Rough figures, taken from calculations and perturbed at random

The Mg–Ga complex ($\mathrm{Mg_{Zr}}$–$\mathrm{Ga_{Zr}}$) in monoclinic zirconium dioxide was studied in approximate hybrid DFT (HSE06) (remark: the host may rearrange around Ga_Zr–Mg_Zr(-1)), where its binding energy of the complex (positive means attraction) for ($\mathrm{Ga_{Zr}}$-$\mathrm{Mg_{Zr}}$)$^{-}$ from $\mathrm{Ga_{Zr}}^{-}$ + $\mathrm{Mg_{Zr}}^{0}$ equals 1.45 eV. Within approximate hybrid DFT (HSE06), Mg on Si's site next to Mg on Si's site in 4H-SiC (P63mc) (remark: Mg_Si–Mg_Si can rearrange into a lower defect) is found to have a binding energy of the complex (positive means attraction) for ($\mathrm{Mg_{Si}}$-$\mathrm{Mg_{Si}}$)$^{-}$ from $\mathrm{Mg_{Si}}^{-}$ + $\mathrm{Mg_{Si}}^{0}$ of 0.01 eV.